Output of a DFT surrogate.

When a (111) slab of ScCdSn (space group #65) is calculated with ML-r2SCAN, the γ_surf is 0.9 J/m2.

We ran ML-r2SCAN on the (221) surface of ScCu (space group Pm-3m) and found that its γ_surf is 1.6 J/m2.